# ML estimates for materials that may not exist (not calculations)

B2OS2 [P63/mmc] | ML-r²SCAN | vibrational zero-point energy: 99 meV/atom
potassium zirconium tin telluride (K2ZrSnTe4) [Pbcm] | ML-r2SCAN+rVV10 | vibrational zero-point energy: 18.6 meV/atom
Ti2CdTeS4O7 [C2/c] | ML-r²SCAN | vibrational zero-point energy: 61.8 meV/atom
mercury beryllium sulfide (HgBeS2) [Cm] | ML-r2SCAN+rVV10 | vibrational zero-point energy: 49.2 meV/atom
Pr2MgRu2 intermetallic [P4/mbm] | ML-r²SCAN | vibrational zero-point energy: 23.0 meV/atom
potassium erbium chloride (KErCl4) [P2/c] | ML-r2SCAN+rVV10 | vibrational zero-point energy: 26.7 meV/atom
rubidium calcium mercury chloride (RbCaHgCl5) [C2/c] | ML-r2SCAN+rVV10 | vibrational zero-point energy: 24.4 meV/atom
Rb2Ni3(PO4)2(OH)2 [Cm] | ML-r2SCAN+U | vibrational zero-point energy: 103 meV/atom
rubidium vanadium tungsten oxide (RbVWO6) [Ima2] | ML-r²SCAN | vibrational zero-point energy: 67.9 meV/atom
potassium scandium copper sulfide (KSc2CuS4) [Cmcm] | ML-r²SCAN | vibrational zero-point energy: 37.5 meV/atom
barium yttrium selenide (BaY2Se4) [Pnma] | ML-r2SCAN+rVV10 | vibrational zero-point energy: 24.0 meV/atom
MoOS [P-6m2] | ML-r2SCAN+rVV10 | vibrational zero-point energy: 66.1 meV/atom
Y2InGaTe2SeS [P-4] | ML-r2SCAN+rVV10 | vibrational zero-point energy: 24.2 meV/atom
titanium chromium phosphide (TiCrP) [Pnma] | ML-r²SCAN | vibrational zero-point energy: 51.6 meV/atom
LaNb3(PO4)6 [R3] | ML-r²SCAN | vibrational zero-point energy: 92 meV/atom
strontium magnesium silicide (Sr4Mg2Si3) [I4/mmm] | ML-r²SCAN | vibrational zero-point energy: 29.2 meV/atom
Li2Ni3(VO4)2(OH)2 [C2/m] | ML-r2SCAN+U | vibrational zero-point energy: 98 meV/atom
Hf5InCo2 [Cmcm] | ML-r²SCAN | vibrational zero-point energy: 23.0 meV/atom
Li2ZrO3 [C2/m] | ML-r²SCAN | vibrational zero-point energy: 64.0 meV/atom
calcium hafnium manganese oxide (CaHf2MnO6) [P21] | ML-r2SCAN+U | vibrational zero-point energy: 60.8 meV/atom
Dy2Mn2O7 [Fd-3m] | ML-r2SCAN+U | vibrational zero-point energy: 69.6 meV/atom
NaBa2IO6 [Fm-3m] | ML-r²SCAN | vibrational zero-point energy: 58.8 meV/atom
CaZr4(NbO4)6 [P21/m] | ML-r²SCAN | vibrational zero-point energy: 69.4 meV/atom
Sr3SiTeS4 [R-3m] | ML-r2SCAN+rVV10 | vibrational zero-point energy: 35.4 meV/atom